Approximate values: calculated results with some random noise added.

The approximate HSE06 prediction for the binding energy (positive if they attract) (Si_Ga(+1) + v_N(+1) → Si_Ga–v_N(+2)) of the Si_Ga–Va_N complex in gallium nitride is about -1.5 eV.
The approximate r²SCAN prediction for the binding energy (positive if they attract) (Al_In(0) + Zr_In(+1) → Al_In–Zr_In(+1)) of Al on In's site next to Zr on In's site in bixbyite In2O3 (Ia-3) is about -0.2 eV.
Within approximate HSE06, the binding energy (positive if they attract) (Fermi level at the conduction band's bottom) for the Al_B–Al_B complex in h-boron nitride (remark: Al_B–Al_B(-1) has rearranged away from the named sites; some electrons of Al_B(-2) may be the host's own) comes to -0.2 eV.
Evaluating the binding energy (positive if they attract) (Fermi level at the valence band's top) for the Be_Ga–Hᵢ complex in gallium nitride with approximate HSE06 gives about 1.6 eV.
In this work, the binding energy (positive if they attract) (Cl_C(0) + C_i(0) → Cl_C–C_i(0)) for Cl on C's site next to interstitial C in 4H-SiC (P63mc) (remark: Cl_C–C_i(0) has rearranged away from the named sites) at the approximate HSE06 level is about 3.91 eV.
The predicted binding energy (positive if they attract) (N_O(+2) + F_i(-1) → N_O–F_i(+1)) for the N_O–Fᵢ complex in IGZO (P2/m, monoclinic, an ordered alloy) (remark: N_O–F_i(+1) can rearrange into a lower defect; the host may rearrange around N_O–F_i(+1); N_O–F_i can rearrange into a lower defect; the host may rearrange around N_O(+2); F_i can rearrange into a lower defect), using approximate PBE0, is about 2.05 eV.
What does approximate PBE0 give for the binding energy (positive if they attract) (Sc_Hf(-1) + v_O(-2) → Sc_Hf–v_O(-3)) of the Sc_Hf–Va_O complex in ordered Hf₀.₅Zr₀.₅O₂ (Pc, monoclinic, an ordered alloy)? about -0.1 eV.
The approximate HSE06 binding energy (positive if they attract) (Fermi level at the conduction band's bottom) for the F_O–Va_O complex in cubic scandium oxide is -0.27 eV.
The table lists the approximate r²SCAN binding energy (positive if they attract) (Ti_Hf(-1) + F_i(-1) → Ti_Hf–F_i(-2)) for the Ti_Hf–Fᵢ complex in monoclinic hafnium oxide (remark: Ti_Hf–F_i can rearrange into a lower defect; F_i can rearrange into a lower defect) as about 0.25 eV.
We report the approximate HSE06 binding energy (positive if they attract) (Ag_Zn(0) + F_O(+1) → Ag_Zn–F_O(+1)) for the Ag_Zn–F_O complex in zinc oxide as 0.51 eV.
Note on the Hf_Al–N_O complex in theta-alumina (remark: the host may rearrange around Hf_Al–N_O(+3)): binding energy (positive if they attract) (Fermi level at the valence band's top) with approximate HSE06 is about -1.39 eV.
This section concerns the C_O–Zn_Ga complex in β-gallium oxide, whose binding energy (positive if they attract) (C_O(+1) + Zn_Ga(-1) → C_O–Zn_Ga(0)) in approximate r²SCAN is 0.9 eV.
The approximate r²SCAN prediction for the binding energy (positive if they attract) (Be_Ga(-1) + O_N(+1) → Be_Ga–O_N(0)) of the Be_Ga–O_N complex in gallium nitride is about 0.5 eV.
